Estimates for ideal, clean interfaces

Compound & Theory & Remark & Work of separation [J/m²] \\
\hline
tetragonal Ta4N5(001) deposited on cubic SiC2N4(100) & ML-predicted r2SCAN+rVV10 & this method failed a lab check: work of separation & 2.03 \\
Fm-3m ThGe(100) on P63/mmc Ru(0001) & ML-predicted r2SCAN+rVV10 & - & 3.45 \\
hexagonal Be(10-10) deposited on hexagonal Zn(0001) & ML-predicted r2SCAN+rVV10 & - & 2.02 \\
cubic ScAl3(111) deposited on cubic Tl2PtCl6(111) & ML-predicted r2SCAN+rVV10 & this method failed a lab check: work of separation & 1.28 \\
orthorhombic GeSe(100) deposited on B1 KF(100) & ML-predicted r2SCAN+rVV10 & - & 0.26 \\
cubic CaSe(100) deposited on cubic GaSb(100) & ML-predicted r2SCAN+rVV10 & - & 0.69 \\
WO3(001)/Ti(0001) interface & ML-predicted r2SCAN+rVV10 & this method failed a lab check: a work of adhesion's change between two substrates & 3.78 \\
cubic ScB12(111) deposited on hexagonal NiSb(0001) & ML-predicted r2SCAN+rVV10 & - & 4.12 \\
m-LaVO4(010) deposited on cubic Ca3SnO(110) & ML-predicted r2SCAN+rVV10 & - & 1.08 \\
cubic ScB12(110) deposited on monoclinic ScTaO4(110) & ML-predicted r2SCAN+rVV10 & this method failed a lab check: work of separation & 2.03 \\
C49 HfGe2(010) deposited on tetragonal CaMoO4(101) & ML-predicted r2SCAN+rVV10 & this method failed a lab check: work of separation & 0.94 \\
trigonal Sb2Te(0001) deposited on hexagonal YCu5(0001) & ML-predicted r2SCAN+rVV10 & - & 1.48 \\